# Output of a DFT surrogate for materials that may not exist

* tetragonal HoMg2Ag2 (space group I4/mmm, No. 139): ML-DFT (r2SCAN) absorptive part of the interband relative permittivity at 5 eV 3.6
* Cd(VO)2(AsO4)2 (space group Pca21): ML-r²SCAN+U shifted to the HSE06 gap absorption threshold for vertical transitions at α = 10 μm⁻¹ 4.3 eV
* triclinic Eu3V2Co3SiO18 (space group P1, No. 1): ML-r²SCAN+U predicted bandgap volume deformation potential α_V -0.6 eV
* rhombohedral Y4Te3 (space group R-3m, No. 166): ML-r²SCAN+rVV10 Re(ε) at 633 nm -4